Estimated by a model fitted to DFT

1. hexagonal La2O3, Mg hopping between interstitial positions, neutral: surrogate HSE migration barrier 1.12 eV
2. SiC [P63mc], K migration by the vacancy mechanism, 4H, on C's site, paired with a vacancy of C, charge -2: surrogate r²SCAN migration barrier 4.01 eV
3. wurtzite AlN, Cr hopping between interstitial positions, +2 charge state: ML-predicted HSE migration barrier 2.38 eV
4. garnet Y3Al5O12, Ca hopping between interstitial positions, +2 charge state: ML-r²SCAN migration barrier 0.89 eV
5. β-Ga2O3, diffusion of Ga-site K via Ga vacancies, -5 charge state: ML-predicted HSE migration barrier 2.3 eV
6. rhombohedral LiTaO3, Ge hopping between interstitial positions, +4 charge state: estimated r²SCAN migration barrier 2.57 eV
7. zinc-blende ZnSe, P hopping between interstitial positions, +1 charge state: surrogate r²SCAN migration barrier 0.72 eV
8. anatase TiO2, Zn hopping between interstitial positions, neutral: ML-r²SCAN migration barrier 0.82 eV
9. Si2N2O [Cmc21], As migration by the interstitial mechanism, orthorhombic, charge +3: ML-predicted r²SCAN migration barrier 1.03 eV
10. HfO2 [Pca21], N migration by the interstitial mechanism, polar orthorhombic, charge +3: surrogate r²SCAN migration barrier 1.08 eV
11. orthorhombic YF3, B hopping between interstitial positions, -1 charge state: estimated HSE migration barrier 1.13 eV
12. wurtzite BeO, Cu hopping between interstitial positions, -1 charge state: estimated HSE migration barrier 0.77 eV
13. tetragonal SnO, Pd hopping between interstitial positions, neutral: ML-r²SCAN migration barrier 0.7 eV
14. ZnO [P63mc], N migration by the interstitial mechanism, wurtzite, charge 0: surrogate HSE migration barrier 1.8 eV
15. zinc-blende AlAs, diffusion of As-site P via As vacancies, -1 charge state: ML-estimated r²SCAN migration barrier 2.59 eV
16. corundum Al2O3, diffusion of O-site As via O vacancies, -1 charge state: ML-estimated HSE migration barrier 4.81 eV